rhombohedral SnTiO3 [No. 148] / ML-r2SCAN meta-GGA / average electron effective mass 2.30 m0
Ba2MgGe2O7 [P-421m], Al on Ge's site, in the growth that favours it most / ML-r2SCAN with HSE06 band edges (remark: further charges may be stable) / formation energy for E_F in the middle of the band gap 0.61 eV
tetragonal NaMg2IO6 [No. 83], O vacancy diffusion, ion charge: -2, path: the easiest / ML-HSE06 on a learned potential's paths / diffusion barrier 0.95 eV
As0.09Te0.26Se0.65 glass / ML-r2SCAN+rVV10 (remark: a learned potential made the glass) / E_form 0.08 eV atom⁻¹